To the reader: each result here is what a machine-learned model estimates the named functional would give, not a calculation or measurement. Some random noise has been added.

We consider Ni(001) in contact with Nb₂O₅(110) (B-type pentoxide structure) across an interface containing hydrogen at an areal density of 6.8 nm^-2 (remark: not checked against measurements), for which the ML-r2SCAN relaxed work of separation (impurity left on the energetically preferred surface) is about 1.1 J m-2.
The segregation energy (negative when the best interface site is more stable than a site inside the semiconductor) for the C₄₉-TiSi₂ (C49)/SiGe(110) heterointerface hosting an extra platinum atom between lattice sites (remark: an idealized interface), according to ML-r2SCAN, is about -2.6 eV.
Based on ML-HSE06, the pairing energy for neutral defects (> 0 is attractive) for Fe on La's site next to Si on La's site in hexagonal La2O3 (P-3m1) is estimated at about 1.0 eV.
According to ML-r2SCAN, the relaxed work of separation (cost per unit area of detaching the film, with the impurity on the more favourable face) for the Ni(001)/In₂O₃(110) (bixbyite structure) boundary decorated with 1.4 atoms/nm² of oxygen (remark: not checked against measurements) equals 1.6 J m-2.
Density functional theory with ML-r2SCAN puts the interfacial segregation energy (energy at the preferred interface site, taking the semiconductor interior as zero) for a single nickel interstitial at the interface that SiGe(110) forms with RuO₂ (remark: an idealized interface) at -1.57 eV.
